Estimates from a network trained on simulations (not simulated directly).

| Crystal | Space group | System | Functional | Remark | Result |
|---|---|---|---|---|---|
| H33C29S3N9 | I4_1/amd | - | ML-r²SCAN | - | static dielectric constant 3.92 |
| P-62m CaP(10-10) on P63/m Sr3GaN3(10-11) | - | - | ML-r²SCAN+rVV10 with HSE06 band edges | - | valence-band offset (CaP minus Sr3GaN3) 1.07 eV |
| rhombohedral B13C2(0001) deposited on rhombohedral CdCl2(0001) | - | - | ML-r²SCAN+rVV10 with HSE06 band edges | this method failed a lab check | barrier height ΦBn 1.14 eV |
| CaPbCl2F2 | P4mm | (110) surface | ML-r²SCAN | - | E_surf 0.40 J/m2 |
| C18H17F2NO5 | P1 | - | ML-r²SCAN+rVV10 | - | conduction-band effective mass 9.8 m₀ |
| MnSi3P5 | P1 | interstitial Si | ML-HSE06 | further charges may be stable | (0/-) level relative to the valence band maximum 1.21 eV |
| non-crystalline Ga21Sb19Te26Se34 (at.%) | - | - | ML-r²SCAN with HSE06's shift | a learned potential made the glass; this method failed a lab check | predicted Tauc gap 1.11 eV |
| CdGa2SnP4 | I-42m | - | ML-r²SCAN | - | isotopically pure average lattice thermal conductivity at room temperature (r2SCAN, BTE) 29.4 W/mK |
| Ag4Te3Se5 | R3 | - | ML-r²SCAN+rVV10 | - | predicted VBM–CBM gap 0.11 eV |
| LiYO2 | I4_1/amd | - | ML-r²SCAN | - | formation energy -3.14 eV atom⁻¹ |
| BaMg6Zn4 | P-6m2 | - | ML-r²SCAN | - | ħω_p 4.48 eV |
| LaOCl(001) with a Sn(100) overlayer | - | - | ML-r²SCAN+rVV10 with HSE06 band edges | - | barrier height ΦBn 1.75 eV |
| GdBi2O4Cl | P4/mmm | at 300 K | ML-r²SCAN | - | κ_lat without phonon-isotope scattering 6.5 W/mK |
| cubic KY3F10 | - | Sr atom occupying a K lattice site, in the growth that favours it most | ML-r²SCAN with HSE06 band edges | further charges may be stable | defect formation energy E^f for a mid-gap Fermi level -2.42 eV |
| Na4Ca3MgAl4H24 | P3m1 | - | ML-r²SCAN | - | conduction-band effective mass 0.74 m₀ |
| Zr26ZnFeN13 | Cmcm | - | ML-r²SCAN | - | B0 173 GPa |